Values estimated by a neural network (not first-principles results).

ML-r2SCAN gives Ca4ZrF3N8 in P1, no. 1 a Ranganathan–Ostoja-Starzewski anisotropy index of 0.95.
ML-r²SCAN+rVV10 predicts that ordered Cd0.5Zn0.5Se0.25S0.75 in C2, no. 5 has a Ranganathan–Ostoja-Starzewski anisotropy index of 0.99.
ML-r2SCAN predicts that YMgTi5Fe4 in P2/m, no. 10 has a Ranganathan–Ostoja-Starzewski anisotropy index of 0.49.
ML-r2SCAN predicts that ZrIr2Pt in P4/mmm, no. 123 has a Ranganathan–Ostoja-Starzewski anisotropy index of 0.30.